Approximate values: calculated results with some random noise added.

Approximate r²SCAN puts the segregation energy relative to bulk germanium for F as an interstitial at the interface of Ge on Si(001) (1.69×10¹⁴ per cm²) at -0.1 eV.
The segregation energy from bulk GaAs obtained with approximate HSE for F as an interstitial at the interface of In0.5Ga0.5P on GaAs(001) (1.56×10¹⁴ per cm²) is -0.23 eV.
For the segregation energy from bulk In0.5Al0.5As for Te in place of As at the interface of In0.5Al0.5As on In0.5Ga0.5As(001) (1.44×10¹⁴ per cm²), the approximate HSE value is -0.16 eV.
For S replacing Ge or Si at the interface between Ge and the Si(110) substrate (2D concentration of 1.59×10¹⁴ atoms per cm²), the approximate HSE segregation energy relative to bulk germanium is about 0.0 eV.
Method: approximate HSE; property: segregation energy from bulk GaAs; structure: phosphorus occupying the arsenic site at the boundary between the AlAs layer and the underlying GaAs(001) (2D concentration of 1.56×10¹⁴ atoms per cm²); value: -0.14 eV.
Within approximate HSE, the segregation energy from bulk Si0.75Ge0.25 for beryllium occupying Ge or Si lattice sites at the interface of Si0.75Ge0.25 on (110)-oriented silicon (2D concentration of 1.19×10¹⁴ atoms per cm²) (remark: the alloy is an ordered stand-in) comes to 0.04 eV.
Modelling Be in place of Al or In at the interface of In0.5Al0.5As on InP(001) (1.43×10¹⁴ per cm²) with approximate HSE, one finds that the segregation energy from bulk InP is -0.1 eV.
For S in place of Ge or Si at the interface of Ge on Si(001) (0.84×10¹⁴ per cm²), the segregation energy relative to bulk germanium at the approximate r²SCAN level of theory is about -0.1 eV.
If you need the segregation energy from bulk Si0.5Ge0.5 for zinc occupying Ge or Si lattice sites at the interface of Si0.5Ge0.5 on (110)-oriented silicon (2D concentration of 1.19×10¹⁴ atoms per cm²) (remark: the alloy is an ordered stand-in), approximate r²SCAN gives about 0.06 eV.
For Si0.5Ge0.5 on Ge(001) with a substitutional Te impurity (Ge or Si site) at the interface (2D concentration of 1.55×10¹⁴ atoms per cm²) (remark: the alloy is an ordered stand-in), approximate HSE gives the segregation energy from bulk Si0.5Ge0.5 as 0.12 eV.
System: Mg in place of Ga or In at the interface of In0.25Ga0.75As on GaAs(001) (1.56×10¹⁴ per cm²); functional: approximate HSE; segregation energy from bulk GaAs: -0.3 eV.
Within the approximate HSE approximation, the segregation energy from bulk In0.5Ga0.5As for an interfacial Zn impurity occupying the Al, Ga or In site in the In0.5Al0.5As-on-In0.5Ga0.5As(001) heterostructure (2D concentration of 1.44×10¹⁴ atoms per cm²) takes the value 0.1 eV.
As for Sn in place of Ga or In at the interface of In0.25Ga0.75As on GaAs(001) (1.56×10¹⁴ per cm²), the segregation energy from bulk GaAs with approximate HSE comes out at about -0.10 eV.
For As in place of Ge or Si at the interface of Si on Si0.75Ge0.25(001) (0.83×10¹⁴ per cm²) (remark: the alloy is an ordered stand-in), we find the approximate r²SCAN segregation energy from bulk Si0.75Ge0.25 to be about 0.00 eV.
System: thallium occupying Ge or Si lattice sites at the interface of Si0.75Ge0.25 on (001)-oriented silicon (2D concentration of 1.69×10¹⁴ atoms per cm²) (remark: the alloy is an ordered stand-in); functional: approximate HSE; segregation energy relative to bulk silicon: -0.18 eV.
The approximate HSE number for the segregation energy relative to bulk germanium of the Ge/Si0.25Ge0.75(001) heterojunction with an interfacial Ge or Si atom replaced by Pb (2D concentration of 1.59×10¹⁴ atoms per cm²) (remark: the alloy is an ordered stand-in) is 0.02 eV.
Density functional theory with approximate r²SCAN puts the segregation energy from bulk GaSb for aluminum occupying the gallium site at the boundary between the InAs layer and the underlying GaSb(001) (2D concentration of 0.66×10¹⁴ atoms per cm²) at 0.0 eV.
If you need the segregation energy from bulk In0.5Al0.5As for Cu as an interstitial at the interface of In0.5Al0.5As on In0.5Ga0.5As(001) (1.44×10¹⁴ per cm²), approximate HSE gives 0.0 eV.
